Surrogate-model predictions

According to ML-estimated r²SCAN+rVV10, CuPd(110)/InTaO4(−111) (wolframite structure) (remark: this method failed a lab check: a work of adhesion's change between two substrates) has a work of separation of 1.25 J/m².
At the ML-estimated r²SCAN+rVV10 level, Ba2ZnN2(001)/SrS2(001) shows a work of separation of 0.69 J/m².
At the ML-estimated r²SCAN+rVV10 level, Mo3Ge(111)/YGa2(0001) shows a work of separation of 3.88 J/m².
At the ML-estimated r²SCAN+rVV10 level, MgB2(10-10)/InN(0001)A (remark: this method failed a lab check: work of separation) shows a work of separation of 3.17 J/m².